Estimates, from a fitted model

Each compound, then its ML-estimated band gap [eV]
KSnAuSe0.08S2.92 2.28
Si(NaSe)3 3.05
AgGaCl4 4.39
SnTeS 0.92
Sn0.05TeSi0.95 0.92
SmCrSe3 0.66
Tl0.25Rb0.75Cl 5.06
Ga2Pd0.95Pb0.05Br8 2.45
AgHg2GaS4 1.38
La3Ga5O12 (I-43m, No. 217) 4.26
Mg3HgO4 (P-43m, No. 215) 3.21
CsCu2BiS3 1.31
CuIn0.67Al0.33S2 1.92
Al4ZnSb4S 1.43
Ca2SbH4I13 2.07
CsSmSiSe4 2.66
Sm4Te3S4 1.35
Sn0.47Ge0.53S (Pnma, No. 62) 1.38
H4C4N3F 3.96
B0.7Bi1.3O3 (P31c, No. 159) 3.14
InGeAsSe 0.81
Cs2Pb0.92Hg0.08Br4I2 1.82
Bi2FClS2 1.73
Ba8Ge4S15 3.17
Cs0.5Li0.5Cl (Fm-3m, No. 225) 8.23
Mg4ZnTe5 3.01
KMn4(BO3)3 4.03
P63/mmc KMgSb0.25P0.75 1.53
Sr3Fe2Bi2Te3S9 0.84
CsTaSeO6 (Fd-3m, No. 227) 3.84
PbSe0.011Te0.539O0.35S0.1 0.69
Y0.8Bi0.2O1.4H0.2 3.00